Estimated by a model fitted to DFT

{"compound": "Pm-3m TbMg(110) with a P63/mcm Sc5Si3(0001) overlayer", "method": "ML-r2SCAN+rVV10", "ideal work of separation [J/m²]": 1.84}
{"compound": "R-3m PtCoO2(01-12) with an I4/mmm TiH2(112) overlayer", "method": "ML-r2SCAN+rVV10", "ideal work of separation [J/m²]": 2.5}
{"compound": "Rh(111) on Pd2Si(0001) (Fe2P structure)", "method": "ML-r2SCAN+rVV10", "remark": "this method has passed no lab check, and failed one on pairs that react", "ideal work of separation [J/m²]": 3.58}
{"compound": "Fm-3m NbN(100) on Im-3m Fe(100)", "method": "ML-r2SCAN+rVV10", "ideal work of separation [J/m²]": 2.79}